Q: What does ML-RPBE give for the Hf₃GaN₂ (10-10) surface in #194?
A: The adsorption energy of atomic hydrogen at the GGA-RPBE level is -0.52 eV.

Q: What does ML-r2SCAN meta-GGA give for the Cs₂Sb₄S₇ (10-2) surface in #14?
A: The ionization potential (IP) is 4.57 eV.

Q: What does ML-r2SCAN meta-GGA give for Zn₂PdGd in #63?
A: The incompressibility is 91 GPa.

Task: estimate the ML-r2SCAN meta-GGA result for ZnCuRhBa in #160.
Answer: G 22.8 GPa

Q: What does ML-r2SCAN meta-GGA give for ZnPt₁₆Hf₄Ca₃ in #8?
A: The G is 69 GPa.

Task: estimate the ML-r2SCAN meta-GGA result for amorphous 60.1SiO₂·29.4Ta₂O₅·10.5Sc₂O₃ (remark: a learned potential made the glass).
Answer: ΔEf -3.02 eV per atom

Task: estimate the ML-DFT (PBEsol) result for GaNa₅Ge₂ in #72.
Answer: E_f -0.11 eV per atom

Task: estimate the ML-r²SCAN+rVV10 result for the PuK₃P₂S₈ (100) surface in #14.
Answer: surface energy σ 0.29 J m-2

Q: What does ML-HSE06 hybrid DFT give for Zr₂EuSnO₆ in #123?
A: The estimated VBM–CBM gap is 0.59 eV.

Task: estimate the ML-r²SCAN with HSE06 band edges result for Hᵢ in Cd₂OSe in #122 (remark: further charges may be stable).
Answer: (+/0) charge transition level above the VBM 0.82 eV

Q: What does an ML model of a learned potential give for amorphous 95.9SiO₂·3.1Al₂O₃·1TiO₂?
A: The dens. is 2.17 g/cm³.

Q: What does ML-r²SCAN+rVV10 give for the Sn₆Tl₁₅Al₄K₆Cs₄ (100) surface in #1?
A: The surface energy σ is 0.37 J m-2.